Predictions of a model fitted to DFT for materials that may not exist (not calculations)

[ML-r2SCAN meta-GGA] NbGa (011) [Pbcm]: vacuum work function = 4.3 eV
[ML-r2SCAN meta-GGA] Sn5(AsO4)6 [R3]: K0 = 55 GPa
[ML-r2SCAN on a learned potential's paths] Y3Ir2Si3 [Cmcm], Si interstitial migration, path: the easiest: migration barrier Em = 1.3 eV
[ML-r2SCAN meta-GGA] amorphous SiO2–HfO2 dielectric stack incorporating a layer of Sc–Mg–O with cation fractions of 75% Sc and 25% Mg (remark: a learned potential made the glass; this method failed a lab check; the HfO2 is largely crystalline): ΔVth = -0.19 V
[ML-r2SCAN meta-GGA] La4V9Ni6B12Mo9 [Amm2]: K0 = 191 GPa
[ML-r2SCAN+rVV10] cubic HfO2 (110)/cubic LuNiSb (110) interface, fit 3 (remark: this method failed a lab check): interfacial work of separation = 1.7 J/m2
[ML-r2SCAN+rVV10] melt-quenched amorphous Si0.65Hf0.29Ta0.06O0.589N0.961 (remark: a learned potential made the glass): volumetric mass density = 5.5 g cm⁻³
[ML-r2SCAN meta-GGA] Zn2GeSnP4 [I-4], neutral Zn vacancy, Zn-rich conditions: E_form = 3.2 eV
[ML-r2SCAN meta-GGA] Zr2HfSe2 (201) [P4/mbm]: surface energy σ = 1.1 J/m2
[ML-DFT (PBEsol)] Sc4C2SI [R-3m]: room-temperature resistivity = 31 μΩ·cm
[ML-r2SCAN+D3] melt-quenched amorphous Sb17Ge11Se49As23 (remark: a learned potential made the glass): formation energy = -0.1 eV/atom
[ML-r2SCAN meta-GGA] NH4HPO3F [P-1]: effective mass of a hole (m*h) = 17 m₀
[ML-RPBE] ZrCu4Zn [F-43m], (311) surface: ΔE_N (RPBE) = -0.9 eV
[ML-r2SCAN+rVV10] La6CuTe5 [C2/m]: shear modulus = 27 GPa
[ML-r2SCAN meta-GGA] TiFeGe [Pnma], Fe–Ti exchange defect, charge: 0: swap energy ΔE_swap for two nearby atoms = 1.7 eV
[ML-r2SCAN meta-GGA] amorphous SiO2–HfO2 dielectric stack incorporating a layer of Sr–Yb–O with cation fractions of 50% Sr and 50% Yb (remark: a learned potential made the glass; this method failed a lab check; the HfO2 is largely crystalline): ΔVth = -0.76 V